Formula, Symmetry, Theory, Density of states effective mass of holes [m0]
rubidium potassium tantalum sulfide RbKTa2S4, P-3m1, ML-r2SCAN meta-GGA, 0.91